Estimates from a network trained on simulations for possibly hypothetical materials (not first-principles results)

crystal	symmetry	case	theory	result
HoDyO3	R-3c	temperature: 300	ML-r2SCAN	directionally averaged lattice thermal conductivity κl at 300 K for a monoisotopic composition (Peierls–Boltzmann equation, r2SCAN) 4.3 W/m-K
ZnAlAsSe	#25	-	ML-r2SCAN	directionally averaged lattice thermal conductivity κl at 300 K for a monoisotopic composition (Peierls–Boltzmann equation, r2SCAN) 16.4 W/m-K
CuAl₃O₆	#10	at 300 K	ML-r2SCAN	phonon thermal conductivity of the isotopically pure crystal 22.7 W/m-K
SrSiAs₂	#122	temperature: 300	ML-r2SCAN+rVV10	directionally averaged lattice thermal conductivity κl at 300 K for a monoisotopic composition (Peierls–Boltzmann equation, r2SCAN) 1.17 W/m-K
CdBeTe₂	#31	at 300 K	ML-r2SCAN+rVV10	phonon thermal conductivity of the isotopically pure crystal 6.3 W/m-K
Li₆Pa₃AgSnS₁₀	#198	temperature: 300	ML-r2SCAN	directionally averaged lattice thermal conductivity κl at 300 K for a monoisotopic composition (Peierls–Boltzmann equation, r2SCAN) 0.89 W/m-K
CaNbSi2Te7	C2	at 300 K	ML-r2SCAN	phonon thermal conductivity of the isotopically pure crystal 0.81 W/m-K
MgZnSiTe₄	#82	at 300 K	ML-r2SCAN	phonon thermal conductivity of the isotopically pure crystal 4.2 W/m-K
ordered Mg₀.₂₅Zn₀.₇₅Se	#215	-	ML-r2SCAN	directionally averaged lattice thermal conductivity κl at 300 K for a monoisotopic composition (Peierls–Boltzmann equation, r2SCAN) 13.7 W/m-K
AcTaO₄	#14	temperature: 300	ML-r2SCAN	directionally averaged lattice thermal conductivity κl at 300 K for a monoisotopic composition (Peierls–Boltzmann equation, r2SCAN) 2.18 W/m-K
ThCu₂P₂	#164	at 300 K	ML-r2SCAN+rVV10	phonon thermal conductivity of the isotopically pure crystal 7.6 W/m-K
Ca2InSb4AsO16	P2/m	at 300 K	ML-r2SCAN	phonon thermal conductivity of the isotopically pure crystal 8.2 W/m-K
CsAgCeTe₃	#36	temperature: 300	ML-r2SCAN+rVV10	directionally averaged lattice thermal conductivity κl at 300 K for a monoisotopic composition (Peierls–Boltzmann equation, r2SCAN) 0.91 W/m-K
Ta2Tl2W3O15	C2/m	-	ML-r2SCAN	directionally averaged lattice thermal conductivity κl at 300 K for a monoisotopic composition (Peierls–Boltzmann equation, r2SCAN) 1.13 W/m-K
SrSc(BO₃)F₂	#42	-	ML-r2SCAN	directionally averaged lattice thermal conductivity κl at 300 K for a monoisotopic composition (Peierls–Boltzmann equation, r2SCAN) 1.63 W/m-K
As₂S₂Se	#166	at 300 K	ML-r2SCAN+rVV10	phonon thermal conductivity of the isotopically pure crystal 1.79 W/m-K
PuZr₇O₁₆	#1	at 300 K	ML-r2SCAN	phonon thermal conductivity of the isotopically pure crystal 5.9 W/m-K
CaSn₃Te₄	#217	temperature: 300	ML-r2SCAN	directionally averaged lattice thermal conductivity κl at 300 K for a monoisotopic composition (Peierls–Boltzmann equation, r2SCAN) 0.84 W/m-K
Sr3AlN3	P21/c	temperature: 300	ML-r2SCAN	directionally averaged lattice thermal conductivity κl at 300 K for a monoisotopic composition (Peierls–Boltzmann equation, r2SCAN) 2.37 W/m-K
Ba₂Ge₃O₈	#12	-	ML-r2SCAN+rVV10	directionally averaged lattice thermal conductivity κl at 300 K for a monoisotopic composition (Peierls–Boltzmann equation, r2SCAN) 3.6 W/m-K
Au2S	Cmcm	-	ML-r2SCAN	directionally averaged lattice thermal conductivity κl at 300 K for a monoisotopic composition (Peierls–Boltzmann equation, r2SCAN) 2.12 W/m-K
RbLiTiSe3	C2/c	-	ML-r2SCAN	directionally averaged lattice thermal conductivity κl at 300 K for a monoisotopic composition (Peierls–Boltzmann equation, r2SCAN) 1.01 W/m-K
MgZnS2	P-4m2	-	ML-r2SCAN	directionally averaged lattice thermal conductivity κl at 300 K for a monoisotopic composition (Peierls–Boltzmann equation, r2SCAN) 19.0 W/m-K
lithium borocarbide (LiBC)	#194	temperature: 300	ML-r2SCAN	directionally averaged lattice thermal conductivity κl at 300 K for a monoisotopic composition (Peierls–Boltzmann equation, r2SCAN) 115 W/m-K
Cs4Cd2Sb2O11	C2/m	at 300 K	ML-r2SCAN	phonon thermal conductivity of the isotopically pure crystal 0.91 W/m-K
Ca₃Ti₂O₇	#62	at 300 K	ML-r2SCAN	phonon thermal conductivity of the isotopically pure crystal 3.06 W/m-K
CaCu₂O₃	#15	at 300 K	ML-r2SCAN+U	phonon thermal conductivity of the isotopically pure crystal 6.3 W/m-K
SrCd₂MoN₄	#31	at 300 K	ML-r2SCAN	phonon thermal conductivity of the isotopically pure crystal 5.4 W/m-K
BiSbO4	P21/c	-	ML-r2SCAN	directionally averaged lattice thermal conductivity κl at 300 K for a monoisotopic composition (Peierls–Boltzmann equation, r2SCAN) 3.5 W/m-K
TiO₂(CO₂)	#5	at 300 K	ML-r2SCAN	phonon thermal conductivity of the isotopically pure crystal 2.62 W/m-K
ordered PtSe₀.₅S₀.₅	#115	-	ML-r2SCAN	directionally averaged lattice thermal conductivity κl at 300 K for a monoisotopic composition (Peierls–Boltzmann equation, r2SCAN) 52 W/m-K
BaPa2O6	P-31m	at 300 K	ML-r2SCAN	phonon thermal conductivity of the isotopically pure crystal 3.7 W/m-K